Predictions of a model fitted to DFT (not simulated directly).

[ML-r2SCAN] Mg-Nb-Zn-Cu compound MgNbZn4Cu2 (space group P2/m): interband ε2 averaged over 800–2500 nm = 32.8
[ML-r2SCAN] Y-Hf-Cu-Ni compound Y3Hf2Cu4Ni3 (space group Cm): interband ε2 averaged over 800–2500 nm = 43.4
[ML-r2SCAN] YNbC (yttrium niobium carbide) (space group I4/mmm): interband ε2 averaged over 800–2500 nm = 25.6
[ML-r2SCAN] Y-Ir-In compound Y3Ir8In (space group R3m): interband ε2 averaged over 800–2500 nm = 58.0